Rough figures, taken from calculations and perturbed at random

[approximate HSE06] polar orthorhombic HfO2 [Pca21], Sr substituting for Hf and F at a site normally held by O side by side: transition level for -1/-3 relative to the VBM = 5.55 eV
[approximate HSE06] baddeleyite (ZrO2), Ti replacing a Zr atom next to the O vacancy: binding energy of the pair in charge state +3 = -0.03 eV
[approximate HSE06] silicon, single Al atom replacing Si directly beside a single As atom replacing Si: Fermi-level-dependent binding energy at the conduction band's bottom = 0.89 eV
[approximate HSE06] 4H-SiC, Ge-on-Si substitution next to a vacant C site: neutral-state association energy = 0.91 eV
[approximate HSE06] wurtzite GaN [P63mc], C on N's site next to Sn on Ga's site: binding energy of the 0 complex = 0.83 eV
[approximate HSE06] HfZrO4 [Pc], N substituting for O in the first coordination shell of the F-on-O substitution, an ordered alloy: neutral complex dissociation energy = 3.28 eV